Estimated by a model fitted to DFT

Formula, Space group, System, Theory, Remark, Result
zinc-blende BAs, -, P_B-P_B pair, ML-HSE06, shallow levels aren't counted, energy of the +2/+1 transition above the valence band top 1.16 eV
beta-Ga2O3, -, Ag on the Ga sublattice and Cl on the O sublattice on neighbouring sites, surrogate HSE06, shallow levels aren't counted, transition level above valence band (0/-1) 1.56 eV
wurtzite AlN, P63mc, Ca_Al substitution paired with substitutional Ga on the N sublattice, ML-HSE06, shallow levels aren't counted, ε(-2/-3) above the valence band maximum 5.1 eV
monoclinic HfO2, -, nearest-neighbor pair of substitutional nitrogen on the oxygen sublattice and a N_O substitution, ML-estimated HSE06, shallow levels aren't counted, +2/+1 thermodynamic level (from VBM) 2.41 eV
zinc-blende GaP, -, Be_i defect adjacent to the Ga vacancy, ML-HSE06, shallow levels aren't counted, thermodynamic charge transition level (0/-1) from the valence band 0.24 eV
alpha-quartz SiO2, -, complex of an As_Si substitution and substitutional barium on the silicon sublattice, estimated HSE06, shallow levels aren't counted, location of ε(+2/+1) above the valence band edge 0.56 eV
diamond, -, Na on C's site next to interstitial Fe, surrogate HSE06, shallow levels aren't counted, transition level above valence band (-1/-2) 4.05 eV
4H-SiC, -, B at a site normally held by C and F occupying one C site on neighbouring sites, ML-HSE06, shallow levels aren't counted, transition level above valence band (+2/0) 1.41 eV
beta-Si3N4, -, iodine at a nitrogen site next to a silicon vacancy, ML-estimated HSE06, shallow levels aren't counted, ε(0/-2) − E_V 3.17 eV
wurtzite ZnO, -, Sr-on-Zn substitution and a single N interstitial on neighbouring sites, surrogate HSE06, shallow levels aren't counted, position of the +2/+1 level above the VBM 0.46 eV
wurtzite BeO, -, C replacing an O atom next to a Si atom occupying a Be site, estimated HSE06, shallow levels aren't counted, 0/-2 thermodynamic level (from VBM) 7.89 eV
cubic In2O3, -, nearest-neighbor pair of Re in place of one In atom and Cd replacing an In atom, ML-estimated HSE06, shallow levels aren't counted, transition level above valence band (+3/+2) 1.67 eV
fluorite CeO2, -, 1NN complex of one Ce atom in an interstitial position with Te occupying one O site, estimated HSE06, shallow levels aren't counted, +7/+5 charge-state transition energy above the VBM 0.56 eV
α-quartz GeO2, P3121, La on Ge's site next to Nb on Ge's site, estimated HSE06, shallow levels aren't counted, transition level above valence band (0/-1) 5.27 eV
silicon, -, Au on Si's site next to interstitial Ni, estimated HSE06, shallow levels aren't counted, ε(0/-1) referenced to the valence band edge 0.61 eV
"zircon, ZrSiO4", -, Al on Si's site next to Cl on O's site, ML-estimated HSE06, shallow levels aren't counted, transition level for +3/+1 relative to the VBM 0.3 eV
θ-Al2O3, -, Hf_Al-Na_i pair, ML-predicted HSE06, shallow levels aren't counted, ε(0/-2) referenced to the valence band edge 6.53 eV
hexagonal La2O3, -, B_La-Na_i complex, ML-predicted HSE06, shallow levels aren't counted, E(-1/-2) − E_VBM 4.91 eV
wurtzite GaN, -, Cd at a Ga site next to an O interstitial, ML-HSE06, shallow levels aren't counted, transition level above valence band (+1/0) 0.36 eV
bulk 2H-WS2, -, H at an interstitial site as a nearest neighbour of substitutional La on the W site, surrogate HSE06, shallow levels aren't counted, position of the 0/-1 level above the VBM 0.55 eV
bixbyite Sc2O3, -, complex of lanthanum replacing a scandium atom and substitutional strontium on the scandium sublattice, ML-estimated HSE06, shallow levels aren't counted, position of the 0/-1 level above the VBM 0.79 eV
monoclinic ZrO2, P21/c, Ag_Zr-Sr_Zr pair, ML-estimated HSE06, shallow levels aren't counted, transition level above valence band (-3/-4) 2.48 eV
Cu2O, Pn-3m, single Ga atom replacing O and In occupying one Cu site on neighbouring sites, ML-predicted HSE06, shallow levels aren't counted, +2/+1 charge-state transition energy above the VBM 0.46 eV
zinc-blende InP, F-43m, Ga substituting for P paired with In substituting for P at nearest-neighbour distance, estimated HSE06, shallow levels aren't counted, thermodynamic +1/0 level above the valence band 0.52 eV
bulk hexagonal BN, -, 1NN complex of one Nb atom in place of a host B atom with the Zn_B substitutional defect, surrogate HSE06, shallow levels aren't counted, ε(+2/+1) − E_V 0.09 eV
sphalerite ZnSe, -, interstitial Co atom directly beside substitutional C on the Se site, surrogate HSE06, shallow levels aren't counted, (0/-1) level measured from the valence band maximum 1.26 eV
anatase TiO2, I41/amd, zirconium atom occupying a titanium site paired with a Cr_i interstitial, surrogate HSE06, shallow levels aren't counted, transition level for +4/+3 relative to the VBM 1.52 eV
rutile SnO2, -, Cl at an O site next to a Mn interstitial, surrogate HSE06, shallow levels aren't counted, thermodynamic charge transition level (+5/+4) from the valence band 0.32 eV
HfSiO4, I41/amd, first-neighbour pair formed by the F_i defect and one Mn atom in an interstitial position, ML-predicted HSE06, shallow levels aren't counted, transition level above valence band (+3/+2) 1.28 eV
molybdenite (MoS2), P63/mmc, nearest-neighbour configuration of one Be atom in an interstitial position and the W_Mo substitutional defect, ML-predicted HSE06, shallow levels aren't counted, ε(+2/+1) above the valence band maximum 0.86 eV
sinoite (Si2N2O), -, Zn_Si-Co_i complex, estimated HSE06, shallow levels aren't counted, energy of the +1/0 transition above the valence band top 1.32 eV
germanium, -, complex of Ga on the Ge sublattice and Zn on the Ge sublattice at nearest-neighbour separation, ML-estimated HSE06, shallow levels aren't counted, ε(-2/-3) above the valence band maximum 0.5 eV